Estimated by a model fitted to DFT

- cubic Ca (111)/B2 TiRe (110) stack: estimated r2SCAN+rVV10 work of interfacial separation 2.41 J m-2
- B2 TbMg (100)/body-centered tetragonal In (101) stack: estimated r2SCAN+rVV10 work of interfacial separation 2.27 J m-2
- hexagonal TaB₂ (101̄1)/L21 Co₂FeAl (100) stack: estimated r2SCAN+rVV10 work of interfacial separation 4.56 J m-2
- cubic TaC (100)/β-CdUO₄ (010) stack: estimated r2SCAN+rVV10 (remark: this method failed a lab check: work of separation) work of interfacial separation 1.72 J m-2